Estimated by a model fitted to DFT

crystal, functional, remark, work of separation [J/m²]
hafnium carbide (100) [Fm-3m] on V3Ge(110) [Pm-3n], surrogate r²SCAN+rVV10, -, 3.59
Nb3B4(001) [Immm] on disilicon dinitride oxide (110) [Cmc21], surrogate r²SCAN+rVV10, this method failed a lab check: work of separation, 2.7
hafnium oxide (111) [Fm-3m] on thallium fluoride (001) [Pbcm], surrogate r²SCAN+rVV10, -, 0.4
Co2MnGe(110) [Fm-3m] on ytterbium disilicide (10-11) [P6/mmm], surrogate r²SCAN+rVV10, -, 2.96
Pd2B(010) [Pnnm] on alumina(01-12) [R-3c], surrogate r²SCAN+rVV10, this method failed a lab check: work of separation, 1.18
SrTl(100) [Pm-3m] on copper germanium telluride (010) [Imm2], surrogate r²SCAN+rVV10, -, 1.53
calcium stannate (010) [Pnma] on strontium hafnate (101) [Pnma], surrogate r²SCAN+rVV10, -, 3.17
rhodium silicide (100) [P213] on dinickel germanide (100) [Pnma], surrogate r²SCAN+rVV10, -, 2.77
magnesium(0001) on a sodium oxide (110) (antifluorite type) substrate, surrogate r²SCAN+rVV10, this method failed a lab check: a work of adhesion's change between two substrates, 1.02
LaZn(110) [Pm-3m] on Gd2BiO2(001) [I4/mmm], surrogate r²SCAN+rVV10, -, 2.15
Fm-3m Th(100) on Pnma TlAgTe(001), surrogate r²SCAN+rVV10, this method failed a lab check: work of separation, 1.71
yttrium tetraboride (100) [P4/mbm] on zirconium germanate (001) [I41/a], surrogate r²SCAN+rVV10, this method failed a lab check: work of separation, 1.54
ruthenium(0001) [P63/mmc] on sodium bromide (110) [Fm-3m], surrogate r²SCAN+rVV10, this method failed a lab check: work of separation, 0.74
P63/mmc Re(0001) on P4/mmm FeNi(101), surrogate r²SCAN+rVV10, -, 4.91
PtSn(10-10) [P63/mmc] on LaRh2(100) [Fd-3m], surrogate r²SCAN+rVV10, -, 3.01
CoGa(110) [Pm-3m] on ThGe(100) [Fm-3m], surrogate r²SCAN+rVV10, -, 2.32
chrome carbide (001) [Pnma] on hafnium(10-10) [P63/mmc], surrogate r²SCAN+rVV10, -, 4.43
ruthenium(0001) on a TiSi-terminated pentatitanium trisilicide (0001) (Mn5Si3 type) substrate, surrogate r²SCAN+rVV10, "this method has passed no lab check, and failed one on pairs that react", 5.32
Ir3Si(110) [I4/mcm] on zinc sulfide (10-10) [P63mc] [4H polytype], surrogate r²SCAN+rVV10, this method failed a lab check: work of separation, 2.25
K2HgO2(001) [I4/mmm] on Gd3GaO6(110) [Cmc21], surrogate r²SCAN+rVV10, -, 0.87
tantalum(100) [Im-3m] on scandium nitride (100) [Fm-3m], surrogate r²SCAN+rVV10, this method failed a lab check: work of separation, 4.09
alumina(0001) [R-3c] on CaZn2As2(0001) [P-3m1], surrogate r²SCAN+rVV10, -, 1.02
molybdenum disilicide (001) [I4/mmm] on Mo2GaC(10-12) [P63/mmc], surrogate r²SCAN+rVV10, -, 3.08
Fm-3m LaSb(100) on Pnma ZrPtGe(001), surrogate r²SCAN+rVV10, -, 1.85